Surrogate-model predictions

{"compound": "cubic Au (111)/hexagonal Hf₂S (0001) junction", "method": "ML-estimated r2SCAN+rVV10", "interface separation energy [J/m^2]": 3.95}
{"compound": "cubic Nb₃Pt (110)/tetragonal Sn (101) junction", "method": "ML-estimated r2SCAN+rVV10", "interface separation energy [J/m^2]": 3.44}
{"compound": "rhombohedral NiS (11-20)/orthorhombic Ta₅B₆ (111) junction", "method": "ML-estimated r2SCAN+rVV10", "interface separation energy [J/m^2]": 2.95}
{"compound": "rhombohedral CaSnO₃ (01-12)/hexagonal SrP (10-10) junction", "method": "ML-estimated r2SCAN+rVV10", "interface separation energy [J/m^2]": 1.32}
{"compound": "cubic Pb (100)/orthorhombic CaSnO₃ (010) junction", "method": "ML-estimated r2SCAN+rVV10", "remark": "this method failed a lab check: work of separation", "interface separation energy [J/m^2]": 0.89}
{"compound": "W (110) [Im-3m]/orthorhombic RuP₂ (010) junction", "method": "ML-estimated r2SCAN+rVV10", "remark": "this method failed a lab check: work of separation", "interface separation energy [J/m^2]": 4.27}
{"compound": "Pm-3m ErMg(100) on Fm-3m Mg2Si(110)", "method": "ML-estimated r2SCAN+rVV10", "remark": "this method failed a lab check: work of separation", "interface separation energy [J/m^2]": 1.98}
{"compound": "F-43m InSb(110) on R-3c PrAlO3(10-14)", "method": "ML-estimated r2SCAN+rVV10", "interface separation energy [J/m^2]": 0.52}
{"compound": "cubic NiMnSb (110)/hexagonal LaGa₂ (10-12) junction", "method": "ML-estimated r2SCAN+rVV10", "interface separation energy [J/m^2]": 2.01}
{"compound": "cubic NdHg (110)/cubic TaC (100) junction", "method": "ML-estimated r2SCAN+rVV10", "interface separation energy [J/m^2]": 1.95}
{"compound": "tetragonal BaNb₇O₉ (001)/hexagonal Nb₄AlC₃ (0001) junction", "method": "ML-estimated r2SCAN+rVV10", "interface separation energy [J/m^2]": 1.87}
{"compound": "Pm-3m Cu3Au(110) on F-43m InSb(110)", "method": "ML-estimated r2SCAN+rVV10", "remark": "this method failed a lab check: work of separation", "interface separation energy [J/m^2]": 1.73}
{"compound": "hexagonal C (0001)/orthorhombic BaCu₂Se₂ (001) junction", "method": "ML-estimated r2SCAN+rVV10", "remark": "this method failed a lab check: work of separation", "interface separation energy [J/m^2]": 0.4}
{"compound": "orthorhombic NiGe (001)/hexagonal Os (0001) junction", "method": "ML-estimated r2SCAN+rVV10", "interface separation energy [J/m^2]": 3.46}
{"compound": "Ba(110) on N-ended Ta2N(11−21) (ε-Fe2N structure)", "method": "ML-estimated r2SCAN+rVV10", "remark": "this method has passed no lab check, and failed one on pairs that react", "work of interfacial separation per unit area [J/m^2]": 1.65}
{"compound": "tetragonal NbP (001)/cubic Pt (110) junction", "method": "ML-estimated r2SCAN+rVV10", "interface separation energy [J/m^2]": 5.14}
{"compound": "orthorhombic SrNbO₃ (010)/cubic PrMg (100) junction", "method": "ML-estimated r2SCAN+rVV10", "interface separation energy [J/m^2]": 2.88}
{"compound": "tetragonal NbTe₄ (111)/trigonal TiSe₂ (0001) junction", "method": "ML-estimated r2SCAN+rVV10", "interface separation energy [J/m^2]": 0.25}
{"compound": "orthorhombic MoGe₂ (001)/orthorhombic KO (110) junction", "method": "ML-estimated r2SCAN+rVV10", "remark": "this method failed a lab check: work of separation", "interface separation energy [J/m^2]": 1.94}
{"compound": "cubic FeRh (100)/cubic NdSb (100) junction", "method": "ML-estimated r2SCAN+rVV10", "interface separation energy [J/m^2]": 2.31}
{"compound": "tetragonal BaS₃ (001)/HfO₂ (100) [Pca2₁] junction", "method": "ML-estimated r2SCAN+rVV10", "interface separation energy [J/m^2]": 0.72}
{"compound": "I4/mmm Y2BiO2(001) on I41/amd TiO2(112)", "method": "ML-estimated r2SCAN+rVV10", "remark": "this method failed a lab check: work of separation", "interface separation energy [J/m^2]": 2.43}
{"compound": "cubic Rh₂P (111)/trigonal La₂O₂S (0001) junction", "method": "ML-estimated r2SCAN+rVV10", "remark": "this method failed a lab check: work of separation", "interface separation energy [J/m^2]": 1.56}
{"compound": "cubic ZrW₂ (111)/cubic Co₂MnSi (111) junction", "method": "ML-estimated r2SCAN+rVV10", "interface separation energy [J/m^2]": 5.15}